Estimates, from a fitted model

For each compound: ML-estimated band gap [eV]; ML-estimated thermal conductivity κ [W/mK]; ML-estimated formation enthalpy per atom [eV/atom]
CsSbSSe is 1.96 0.71 -0.78
La2Te0.9Se0.1O2 is 2.72 3.71 -3.3
K2BaS2 is 3.55 2.44 -1.8
orthorhombic CsGdHgTe3 [Cmcm, no. 63] is 1.85 0.53 -1.1
AgSmSnSe4 is 1.15 0.61 -1.0
CsLa7O11 is 5.31 1.94 -3.6
Mn2P2Te3S2 is 1.51 2.82 -0.38
cubic Sn0.62Ca0.38S [Fm-3m, no. 225] is 1.34 1.31 -1.2
Ag1.5K1.5YCl6 is 4.32 0.53 -1.9
Ge0.05Si0.95AsSe is 1.74 2.44 -0.35
SnH2.96F1.04 [C2/c] is 6.00 2.26 -0.54
Sn0.08Te0.15Pb0.85Se0.92 is 0.25 0.67 -0.46
Pb0.75Sr0.25Se is 0.84 0.96 -0.9
Fe2Si0.4Ge0.6O5 is 2.54 5.1 -2.0
SbH6NO4 is 4.34 0.94 -0.9
MgPSeS1.4Ge0.6 is 2.11 2.19 -0.8
SrMnTe2O6 is 3.10 1.31 -1.9
TbO(NO3) is 4.35 3.43 -1.8
K2Bi is 0.16 0.88 -0.50
CsHgBiSe3 is 1.41 0.300 -0.62
Mn0.39Ca2.61O4 is 2.14 3.79 -2.9
K5AlTe4 is 2.70 0.77 -1.1
VCdNO2 is 2.10 3.44 -1.4
K2Nd2As2S9 is 2.43 1.08 -1.2
Ge0.9Si0.1O2 is 5.14 8.0 -2.1
K0.9Rb0.1AsSe2 is 1.83 0.85 -0.67
KLaTi0.8Ge0.2O4 is 4.03 1.63 -3.2
Ta2AgAsS10 is 1.72 1.28 -0.55
KTe3Sb is 0.82 0.77 -0.43
GaAl2Sb3 is 1.35 16.3 -0.25
Hg0.93Zn0.07S [P63mc] is 1.10 0.93 -0.29
Li0.0375Cu0.7125Ag0.2GaTe2 is 1.22 2.23 -0.36